# ML estimates for materials that may not exist

[ML-r2SCAN] SrHf2O5 [P-6]: estimated bandgap = 3.67 eV